Estimates, from a fitted model

# ML-estimated H_V [GPa]; ML-estimated modulus of rigidity [GPa]; ML-estimated average atomic volume [Å³]; ML-estimated Debye temperature [K]
CrGe2: 4.87, 85, 14.4, 470
Mg0.1Zr0.9C: 24.5, 152, 13.1, 680
Ti0.89Zr0.11B2: 25.9, 253, 8.8, 1100
AlGe4Mg12NaSi3: 4.95, 40.3, 21, 470
GaNaTe4Zn2: 1.60, 12.3, 30, 170
BaGeP2: 5.2, 24.6, 26, 270
Ti0.55Zr0.45B2 (space group P6/mmm): 24.0, 249, 9.3, 1100
AgCaNdS3: 2.26, 31.0, 23, 280
FeTa2B5C: 19.5, 184, 8.9, 580
SiV: 12.9, 113, 13.2, 650
ordered Sn0.5Si0.5GaSe3: 2.35, 17.0, 26, 200
Ba4GeP4: 3.38, 22.0, 31, 240
Pd0.96Zn0.02In0.9588Ba0.0612Ag0.03Se0.94S0.02: 3.14, 26.7, 21, 200
Eu2Cr2C3 (space group C2/m): 8.1, 54, 14.5, 330
ZnNiAs: 4.52, 36.4, 14.6, 290
CuO3SmSr: 5.6, 40.3, 16.2, 330
MgB1.6C0.4: 16.6, 121, 9.6, 1000
Na0.1K0.9Ag2PS4: 1.61, 14.5, 23, 220
Na2Se4TaZn (space group Fddd): 1.47, 9.8, 26, 160
Bi3Ru: 1.73, 22.6, 26, 140
AlCoSc2 (space group I-4m2): 4.19, 47.6, 17.6, 410
Nb10.6Co2.4: 5.7, 53, 16.7, 310
As2Cd2Sm (space group P-3m1): 2.78, 33.8, 25, 240
Ni0.89Os0.08Ir0.0225Zr0.0075As2: 8.1, 64, 16.1, 370
ScRh3B0.82C0.18: 9.4, 95, 13.4, 400
Nb2P0.31As0.69C (space group P6_3/mmc): 6.2, 130, 13.9, 530
Bi2S2SrTe2: 0.87, 19.7, 30, 180
Sr4AlGe4: 3.35, 30.4, 28, 270
K3O2V: 1.85, 13.5, 22, 270
V2.29Cr0.3Ti0.4018Zr0.0082O5: 11.8, 75, 10.4, 580
As3Ni: 6.5, 54, 17.6, 330
As12Ca9Si4: 4.54, 32.1, 24, 310